## TiMn<sub>6</sub>Ge<sub>4</sub> (space group R-3m, rhombohedral), Mn and Ge on each other's sites, charge: 0
ML-r2SCAN results
close anti-site pair energy: 1.74 eV

## RbYbS<sub>2</sub> (space group R-3m, rhombohedral), Yb and Rb on each other's sites, charge: 0
ML-r2SCAN+rVV10 results
close anti-site pair energy: 1.41 eV

## AgGa<sub>7</sub> (space group P-6m2, hexagonal), Ga and Ag on each other's sites, charge: 0
ML-r2SCAN results
close anti-site pair energy: 0.03 eV

## Sc<sub>2</sub>Te<sub>2</sub>Se (space group R-3m, rhombohedral), Sc and Te on each other's sites, charge: 0
ML-r2SCAN+rVV10 results
close anti-site pair energy: 6.20 eV

## NdBaSi (space group I4/mmm, tetragonal), Nd and Ba on each other's sites, charge: 0
ML-r2SCAN results
close anti-site pair energy: 0.27 eV

## Ca2FeRu3Ga4 (space group P-4m2), Fe and Ru on each other's sites, charge: 0
ML-r2SCAN results
close anti-site pair energy: -0.07 eV

## åkermanite-type Sr<sub>2</sub>CuSi<sub>2</sub>O<sub>7</sub>, Cu and Si on each other's sites, charge: 0
ML-r2SCAN results
close anti-site pair energy: 2.18 eV

## TiGe<sub>8</sub>Ir<sub>3</sub>Ru<sub>6</sub> (space group Cmmm, orthorhombic), Ru and Ti on each other's sites, charge: 0
ML-r2SCAN results
close anti-site pair energy: 1.28 eV

## V3Na (space group Pm-3n), Na and V on each other's sites, charge: 0
ML-r2SCAN results
close anti-site pair energy: 1.52 eV

## Cs<sub>2</sub>SnP<sub>2</sub> (space group Ibam, orthorhombic), Cs and Sn on each other's sites, charge: 0
ML-r2SCAN results
close anti-site pair energy: 3.21 eV

## Ca6Nb7O16 (space group I-43d), Nb and Ca on each other's sites, charge: 0
ML-r2SCAN results
close anti-site pair energy: 3.74 eV

## Sr4CuO5 (space group I4/m), Cu and Sr on each other's sites, charge: 0
ML-r2SCAN results
close anti-site pair energy: 2.30 eV

## Ru<sub>7</sub>Co (space group Im-3m, cubic), Co and Ru on each other's sites, charge: 0
ML-r2SCAN results
close anti-site pair energy: -0.21 eV

## Ti<sub>6</sub>Pd<sub>7</sub> (space group R-3m, rhombohedral), Pd and Ti on each other's sites, charge: 0
ML-r2SCAN results
close anti-site pair energy: 0.51 eV

## ScFeOS (space group P4/nmm, tetragonal), Fe and Sc on each other's sites, charge: 0
ML-r2SCAN results
close anti-site pair energy: 2.61 eV

## TaV<sub>2</sub>Si<sub>4</sub>Ge<sub>2</sub> (space group I-4m2, tetragonal), Ge and Ta on each other's sites, charge: 0
ML-r2SCAN results
close anti-site pair energy: 2.93 eV

## CaGe<sub>2</sub>O<sub>5</sub> (space group P-1, triclinic), Ca and Ge on each other's sites, charge: 0
ML-r2SCAN results
close anti-site pair energy: 4.56 eV

## C<sub>11</sub>H<sub>14</sub>N<sub>4</sub>O<sub>2</sub> (space group P-1, triclinic), C and N on each other's sites, charge: 0
ML-r2SCAN results
close anti-site pair energy: 0.75 eV

## V<sub>11</sub>CrB<sub>8</sub> (space group P2/m, monoclinic), V and Cr on each other's sites, charge: 0
ML-r2SCAN results
close anti-site pair energy: 0.13 eV

## ThAu3 (space group Cmm2), Au and Th on each other's sites, charge: 0
ML-r2SCAN results
close anti-site pair energy: 2.11 eV

## Ca3Zn4Al7 (space group C2/m), Al and Zn on each other's sites, charge: 0
ML-r2SCAN results
close anti-site pair energy: -0.01 eV

## Ti<sub>3</sub>Au<sub>2</sub>N<sub>2</sub> (space group R-3m, rhombohedral), Ti and N on each other's sites, charge: 0
ML-r2SCAN results
close anti-site pair energy: 7.78 eV

## SnAgAs (space group P63/mmc), Ag and As on each other's sites, charge: 0
ML-r2SCAN+rVV10 results
close anti-site pair energy: 0.90 eV

## Y<sub>2</sub>CuMnSe<sub>5</sub> (space group Cmc2<sub>1</sub>, orthorhombic), Cu and Mn on each other's sites, charge: 0
ML-r2SCAN results
close anti-site pair energy: 0.32 eV

## Sc<sub>2</sub>Nb<sub>3</sub>Sb<sub>15</sub> (space group I4/mmm, tetragonal), Sb and Nb on each other's sites, charge: 0
ML-r2SCAN results
close anti-site pair energy: 2.60 eV

## Sr2Bi2O7 (space group Fd-3m), Sr and Bi on each other's sites, charge: 0
ML-r2SCAN results
close anti-site pair energy: 2.98 eV

## Tl<sub>2</sub>S<sub>3</sub> (space group P6<sub>1</sub>, hexagonal), Tl and S on each other's sites, charge: 0
ML-r2SCAN+rVV10 results
close anti-site pair energy: 1.93 eV

## CsPaAlGa3O9 (space group Cm), Ga and Al on each other's sites, charge: 0
ML-r2SCAN results
close anti-site pair energy: -0.06 eV

## NaBNH<sub>5</sub> (space group Pbca, orthorhombic), N and Na on each other's sites, charge: 0
ML-r2SCAN results
close anti-site pair energy: 3.92 eV

## CdSbF<sub>5</sub> (space group Cmme, orthorhombic), Cd and Sb on each other's sites, charge: 0
ML-r2SCAN results
close anti-site pair energy: 1.19 eV

## garnet-type Cd<sub>3</sub>Ga<sub>2</sub>Ge<sub>3</sub>O<sub>12</sub>, Ga and Cd on each other's sites, charge: 0
ML-r2SCAN results
close anti-site pair energy: 2.33 eV

## Bi2O2Se (space group I4/mmm), Bi and Se on each other's sites, charge: 0
ML-r2SCAN results
close anti-site pair energy: 4.43 eV